Estimated by a model fitted to DFT

Compound & Space group & Case & Theory & Result \\
\hline
monoclinic HfO$_{2}$ & - & selenium–lithium defect pair ($\mathrm{Se_{O}}$–$\mathrm{Li_{i}}$) & ML-HSE06 & binding energy ($\mathrm{Se_{O}}$[+6] + $\mathrm{Li_{i}}$[+1] ⇌ ($\mathrm{Se_{O}}$–$\mathrm{Li_{i}}$)[+7], positive if bound) -1.02 eV \\
4H-CSi & P6$_{3}$mc, No. 186 & tin–tellurium defect pair ($\mathrm{Sn_{Si}}$–$\mathrm{Te_{Si}}$) & ML-HSE06 & binding energy ($\mathrm{Sn_{Si}}$[0] + $\mathrm{Te_{Si}}$[+2] ⇌ ($\mathrm{Sn_{Si}}$–$\mathrm{Te_{Si}}$)[+2], positive if bound) -0.08 eV \\